Estimated by a model fitted to DFT

[ML-HSE06] HfO2 (Pca21), interstitial N carrying total charge -1, polar orthorhombic: energy barrier for diffusion (excluding formation) = 1.05 eV
[estimated r2SCAN] CoSi2 (Fm-3m), Ti_Si-V_Si pair, fluorite-type: hopping barrier for long-range diffusion = 1.96 eV
[ML-predicted r2SCAN] BN, +2 state of Cd in interstitial configuration, hexagonal: rate-limiting migration barrier = 0.32 eV
[ML-estimated r2SCAN] HfSiO4 (I41/amd), interstitial Co in charge state +3, zircon-type: kinetic barrier to long-range diffusion = 1.08 eV
[ML-r2SCAN] AlAs (F-43m), vacancy-mediated O_As (V_As partner) in the 0 charge state, zinc-blende: migration barrier = 2.59 eV
[ML-predicted r2SCAN] ZrO2 (P21/c), diffusing Hf interstitials in the +3 charge state, monoclinic: diffusion barrier = 2.38 eV
[ML-estimated r2SCAN] BAs, Zr(i)^+4, zinc-blende: activation energy for migration = 2.9 eV
[ML-estimated HSE06] TiO2 (I41/amd), vacancy-mediated Se diffusion, anatase, on O's site, paired with a vacancy of O, charge +2: rate-limiting migration barrier = 2.21 eV
[ML-estimated r2SCAN] TaN, vacancy-assisted P on Ta sites (with V_Ta), WC-type: diffusion barrier = 3.78 eV
[ML-predicted r2SCAN] SiC (F-43m), As_Si bound to a nearest-neighbour Si vacancy, q = +2, 3C: migration barrier = 6.48 eV
[ML-r2SCAN] zinc-blende CdTe, Sb interstitial in charge state 0: activation energy for migration = 0.5 eV
[ML-r2SCAN] Al2O3 (C2/m), W_i carrying total charge +3, θ-phase: long-range migration barrier = 1.58 eV
[surrogate HSE06] GaSb, mobile interstitial La in the +3 charge state, zinc-blende: hopping barrier for long-range diffusion = 1.4 eV
[ML-estimated r2SCAN] SnO2 (P42/mnm), migration of interstitial Ge, rutile, charge +2: migration barrier = 0.97 eV
[estimated HSE06] YF3, +3 state of Cr on interstitial sites, orthorhombic: kinetic barrier to long-range diffusion = 1.83 eV
[surrogate HSE06] Cu2O (Pn-3m), diffusing Hf interstitials in the 0 charge state, cuprite: rate-limiting migration barrier = 0.92 eV